NiRa3H8 in P1 | ML-r2SCAN | minimum lattice thermal conductivity: 0.546 W/(m K)
PdYP4 in Cmcm | ML-r2SCAN (remark: probably metallic, and in good metals electrons carry most of the heat) | minimum lattice thermal conductivity: 0.92 W/(m K)
Ba2Ca in P63/mmc | ML-r2SCAN (remark: probably metallic, and in good metals electrons carry most of the heat) | minimum lattice thermal conductivity: 0.216 W/(m K)
PdTa2O6 in P-31m | ML-r2SCAN | minimum lattice thermal conductivity: 1.16 W/(m K)
Nb3TaY6Ge2Se2 in F-43m | ML-r²SCAN+rVV10 (remark: probably metallic, and in good metals electrons carry most of the heat) | minimum lattice thermal conductivity: 0.701 W/(m K)
Cs4CuBi2SbAsRh in Cmc21 | ML-r²SCAN+rVV10 | minimum lattice thermal conductivity: 0.238 W/(m K)
Sc7Cu15Ag5Rh7 in P4/mmm | ML-r2SCAN (remark: probably metallic, and in good metals electrons carry most of the heat) | minimum lattice thermal conductivity: 0.91 W/(m K)
C5H6PO7V3 in P21 | ML-r²SCAN+rVV10 | minimum lattice thermal conductivity: 0.92 W/(m K)
DyKS2 in R-3m | ML-r2SCAN | minimum lattice thermal conductivity: 0.646 W/(m K)
Sn3O2I2 in Pnma | ML-r2SCAN | minimum lattice thermal conductivity: 0.319 W/(m K)
Ce2AsO2 in P-3m1 | ML-r2SCAN (remark: probably metallic, and in good metals electrons carry most of the heat) | minimum lattice thermal conductivity: 0.814 W/(m K)
SnPa2Sb3 in P-4m2 | ML-r2SCAN (remark: probably metallic, and in good metals electrons carry most of the heat) | minimum lattice thermal conductivity: 0.513 W/(m K)
Ru2Co3Sn2 in Pnma | ML-r2SCAN (remark: probably metallic, and in good metals electrons carry most of the heat) | minimum lattice thermal conductivity: 0.98 W/(m K)
Sn4AlNi3La2 in P-4m2 | ML-r2SCAN (remark: probably metallic, and in good metals electrons carry most of the heat) | minimum lattice thermal conductivity: 0.651 W/(m K)
In3SbP2 in Immm | ML-r²SCAN+rVV10 (remark: probably metallic, and in good metals electrons carry most of the heat) | minimum lattice thermal conductivity: 0.638 W/(m K)
Al10Y12La18Ca5 in C2/m | ML-r2SCAN (remark: probably metallic, and in good metals electrons carry most of the heat) | minimum lattice thermal conductivity: 0.439 W/(m K)